crystal & space group & method & static permittivity \\
\hline
cubic Tb₂O₃ & Ia3̄, no. 206 & ML-PBE0 & 12.8 \\
orthorhombic CaBr₂F₄ & Fddd, no. 70 & ML-PBE0 & 11.7 \\
monoclinic YAg₄Ga₃(SO₄)₈ & C2/m, no. 12 & ML-r2SCAN & 8.7 \\
triclinic Al₇Ta₃O₁₈ & P1, no. 1 & ML-r2SCAN & 14.1 \\
cubic Na₉Co₄Ni₆O₂₁ & P2₁3, no. 198 & ML-r2SCAN+U & 11.1 \\
Ti15ReS32 & Cm & ML-r2SCAN & 54.9 \\
orthorhombic LaOF & Pbca, no. 61 & ML-r2SCAN & 15.8 \\
ZnBa(CO3)2 & R-3 & ML-r2SCAN+U, with HSE06's ε∞ & 10.9 \\
SrHf(AsO4)2 & C2/m & ML-r2SCAN & 13.1 \\
CaSiAsSb & I212121 & ML-r2SCAN & 20.9 \\
monoclinic CaHfF₆ & P2₁/c, no. 14 & ML-r2SCAN & 5.74 \\
tetragonal Ca₅SeS₄ & I4/mmm, no. 139 & ML-HSEsol & 10.7 \\
triclinic CsLi₂BS₃ & P1, no. 1 & ML-r2SCAN and r2SCAN+rVV10 & 7.0 \\
Y3AsO7 & C2221 & ML-r2SCAN & 18.2 \\
monoclinic BiGa₃O₆ & Cm, no. 8 & ML-r2SCAN & 23.4 \\
orthorhombic YSbO₄ & Fmm2, no. 42 & ML-r2SCAN & 13.6 \\